crystal  space group  method  static permittivity
MgAlO(BO3)  Pnma  ML-DFT-r2SCAN  8
monoclinic SnBa2Te2Se2  C2/m, no. 12  ML-DFT-r2SCAN  16
tetragonal praseodymium orthoaluminate (PrAlO3)  P4/m, no. 83  ML-DFT-r2SCAN  19
orthorhombic ordered CrIn2.25Ga0.75N4  Pnma, no. 62  ML-HSEsol  17